# A fitted model's guesses for known or invented materials (not simulated directly)

Calculations on orthorhombic S6SbSc3 in Cmc21 with ML-HSE06 yield a predicted bandgap energy of 1.69 eV.
With ML-r²SCAN, we obtain for tetragonal Cd2Fe3Hf4 in I4/mmm an E_f of -0.09 eV atom⁻¹.
Calculations on Sr5Li6La5Bi8 in Cmmm with ML-r²SCAN yield a room-temperature resistivity of 111 uOhm cm.
Calculations on a (010) slab of orthorhombic Bi37Cu17Fe9Ti9 in Immm with ML-r²SCAN yield a surface energy of 0.38 J/m^2.
With ML-r2SCAN+rVV10, we obtain for YP3 in bilayer form (remark: this method failed a lab check) an energy per unit area required to separate the layers of 0.362 J/m^2.
With an ML model of a dielectric-dependent hybrid + spin-orbit coupling, we obtain for a LaxBi1−xInO3 (x = 0.5)/strontium hafnate heterostructure on a (001) SrHfO3 substrate (remark: this method failed a lab check) a CBO (SrHfO3 relative to La0.5Bi0.5InO3) of 1.34 eV.
Calculations on tetragonal NpO6Pa in I4/mmm with ML-DD-r2SCANH with spin-orbit coupling yield a predicted bandgap energy of 3.34 eV.
Calculations on amorphous Si79Sr21 oxide with ML-r²SCAN (remark: a learned potential made the glass) yield a ΔEf of -3.00 eV atom⁻¹.
Calculations on Zn(0001) on IrSi(010) (MnP structure) with ML-r2SCAN+rVV10 (remark: this method failed a lab check) yield a reversible work per unit area to separate the interface into two free surfaces of 2.27 J/m^2.
With ML-r²SCAN, we obtain for amorphous W51In22Ga19Ge8 oxide (remark: a learned potential made the glass) a DC dielectric constant of 10.0.
Calculations on Al0.0625Ga0.9375Sb/In0.5625Al0.4375Sb on GaSb(001) with ML-HSE06 + spin-orbit coupling (remark: this method failed a lab check) yield a VBO (Al0.0625Ga0.9375Sb relative to In0.5625Al0.4375Sb) of -0.01 eV.
With ML-r²SCAN, we obtain for NbMo8RhW3N2 in C2/m a bulk modulus B0 of 297 GPa.
With ML-r2SCAN+rVV10, we obtain for melt-quenched amorphous Ga56Ge17Si4As23 (at.%) (remark: a learned potential made the glass) a Young's modulus (Y) of 70 GPa.
Calculations on a neutral vacancy on the Si sublattice in tetragonal Fe9Ga6Ge4Si6 in I-42m (silicon chemical potential at its upper limit) with ML-r²SCAN yield a formation enthalpy of 1.42 eV.
Calculations on one aluminum and one palladium atom with their lattice sites swapped in orthorhombic AlPd2 in Pnma (charge: 0) with ML-r²SCAN yield a ΔE for site exchange of a nearby atom pair of 1.70 eV.
Calculations on lanthanum dihydride on silicon(100), with Se segregated at the interface with ML-r2SCAN with HSE06 band edges (remark: this method failed a lab check) yield a φBn of 0.13 eV.
With ML-r2SCAN+rVV10, we obtain for a Pm-3m Sc3InN(100)/Fm-3m vanadium nitride (100) stack (remark: this method failed a lab check) a work per unit area to separate the interface into two free surfaces of 2.79 J/m^2.
Calculations on N on O's site in LaGaO3 in Pnma with ML-HSE06 (remark: further charges may be stable) yield an acceptor ionization energy (0/−1) of 2.03 eV.
With ML-HSE06 + spin-orbit coupling, we obtain for MgS/Al0.625Ga0.375As0.1875P0.8125 on In0.045Ga0.955As(110) (remark: this method failed a lab check) a CBO (Al0.625Ga0.375As0.1875P0.8125 relative to MgS) of -0.36 eV.
With ML-r2SCAN with HSE06 band edges, we obtain for VIr on silicon(111) (remark: this method failed a lab check) a φBn of 0.61 eV.
Calculations on R-3m bismuth telluride (0001)/Fd-3m germanium(100) with ML-r2SCAN+rVV10 with HSE06 band edges yield a VBO (Bi2Te3 relative to Ge) of -0.83 eV.
Calculations on Ag3Cu3P2S8 in P1 with ML-HSE06 yield an electronic contribution to the dielectric constant of 6.40.
Calculations on a (0001) slab of hexagonal AlBBaO4 in P-6 with ML-r²SCAN yield a surface energy of 0.94 J/m^2.
Calculations on Nb4N5 on InAlAs2(110) with ML-r²SCAN yield an interface energy of 1.52 J/m^2.